{"formula": "LaAuSn", "sg": "F4̄3m, No. 216", "case": "v_Sn", "xc": "ML-HSE06", "remark": "further charges may be stable", "(+/0) thermodynamic transition level above the valence band edge [eV]": 0.13}
{"formula": "changchengite (BiIrS)", "case": "P_S", "xc": "ML-HSE06", "remark": "further charges may be stable", "(+/0) thermodynamic transition level above the valence band edge [eV]": 0.22}
{"formula": "ordered SrHf₀.₅Ti₀.₅O₃", "sg": "P4mm, No. 99", "case": "v_Ti", "xc": "ML-HSE06", "remark": "further charges may be stable", "(+/0) thermodynamic transition level above the valence band edge [eV]": 1.03}
{"formula": "ordered Sn₀.₂₅Ge₀.₇₅O₂", "sg": "Immm, No. 71", "case": "Cl_O", "xc": "ML-HSE06", "remark": "further charges may be stable", "(+/0) thermodynamic transition level above the valence band edge [eV]": 3.28}
{"formula": "ZnFeAsS", "sg": "R3m", "case": "As vacancy", "xc": "ML-r2SCAN with HSE06 band edges", "remark": "further charges may be stable", "(+/0) thermodynamic transition level above the valence band edge [eV]": 0.53}
{"formula": "silver aluminum disulfide", "sg": "I4̄2d, No. 122", "case": "Ca_Ag", "xc": "ML-r2SCAN with HSE06 band edges", "remark": "further charges may be stable", "(+/0) thermodynamic transition level above the valence band edge [eV]": 3.14}
{"formula": "GaAlO₃", "sg": "C2/m, No. 12", "case": "F_O", "xc": "ML-r2SCAN with HSE06 band edges", "remark": "further charges may be stable", "(+/0) thermodynamic transition level above the valence band edge [eV]": 4.81}
{"formula": "BaSrDySbO₆", "sg": "F4̄3m, No. 216", "case": "Oᵢ", "xc": "ML-HSE06", "remark": "further charges may be stable; 4f levels left out", "(+/0) thermodynamic transition level above the valence band edge [eV]": 0.71}